Predictions of a model fitted to DFT for possibly hypothetical materials:

Calculations on As2MnS3Sc3 [I4/m] with ML-r2SCAN yield an elastic constant (C13) of 44 GPa.
Calculations on AgSnY [P-62m] with ML-r2SCAN yield an elastic constant (C13) of 58 GPa.
Calculations on BaSrPt2O6 [P31m] with ML-r2SCAN yield an elastic constant (C13) of 36 GPa.
Calculations on Mn6OsSn [P4/mmm] with ML-r2SCAN yield an elastic constant (C13) of 75 GPa.
Calculations on CaCuLa10Sb7 [Immm] with ML-r2SCAN+rVV10 yield an elastic constant (C13) of 32 GPa.
Calculations on FeGaMg2 [P4/mmm] with ML-r2SCAN yield an elastic constant (C13) of 46 GPa.
Calculations on AlP2V6 [P-62m] with ML-r2SCAN yield an elastic constant (C13) of 110 GPa.
With ML-r2SCAN, we obtain for GaPdSr2 [Amm2] an elastic constant (C13) of 25 GPa.
Calculations on Ce2Li2Zn15 [R-3m] with ML-r2SCAN yield an elastic constant (C13) of 39 GPa.
Calculations on Ag2AuFe [P4/mmm] with ML-r2SCAN yield an elastic constant (C13) of 109 GPa.
With ML-r2SCAN, we obtain for YHoMnZnC [P4/mmm] an elastic constant (C13) of 40 GPa.
Calculations on CrRu5V7 [P4/mmm] with ML-r2SCAN yield an elastic constant (C13) of 150 GPa.
Calculations on LaCo4Zn8 [I4/mmm] with ML-r2SCAN yield an elastic constant (C13) of 64 GPa.
With ML-r2SCAN, we obtain for Au3Ca2Ga [P-31m] an elastic constant (C13) of 48 GPa.
With ML-r2SCAN, we obtain for CaPt2Tb [P6_3/mmc] an elastic constant (C13) of 62 GPa.
With ML-r2SCAN+rVV10, we obtain for BaCaS2 [P4/n] an elastic constant (C13) of 28 GPa.